Approximate values: calculated results with some random noise added.

The charge-state transition level (1+/1-) referenced to the VBM obtained with approximate r²SCAN for a defect pair of Hf-site Y and O-site S in m-HfO2 (remark: a level of S_O–Y_Hf may be missing) is about 1.17 eV.
Approximate PBE0 puts the pair binding energy (isolated defects minus complex) for Sc_Zr (q = -1) + Si_Zr (q = +1) -> (Sc_Zr-Si_Zr) (q = 0) for a defect pair of Zr-site Si and Zr-site Sc in monoclinic ZrO2 (P21/c, no. 14) at 0.68 eV.
Using approximate r2SCAN+rVV10 with HSE06 band edges, we find that the Ev(film) - Ev(substrate) for monoclinic Ta2O5(100)/orthorhombic Gd3GaO6(110) (remark: 4f levels left out) is about -0.99 eV.
For the shift in band alignment of AlAs with respect to GaAs of Fe incorporated on Al or Ga sites at the AlAs/GaAs(001) heterojunction interface (1.56×10¹⁴ cm⁻²), approximate HSE06 yields 0.0 eV.
According to approximate r2SCAN with HSE06 band edges, the p-SBH for the largely disordered Ca/a-ZrO2 interface, with 2 O/nm² at the interface (remark: a learned potential made the glass; doubtful) equals 5.16 eV.
Entry for the Mn–vacancy pair moving on the Ta sublattice in cubic Ta (Im-3m, no. 229, bcc): approximate r²SCAN Arrhenius activation energy for diffusion = about 3.98 eV.
System: interstitial C (C_i) diffusion in tetragonal TiO2 (I41/amd, no. 141, anatase, q = +4); functional: approximate HSE06; E_mig for 3D diffusion: 1.14 eV.
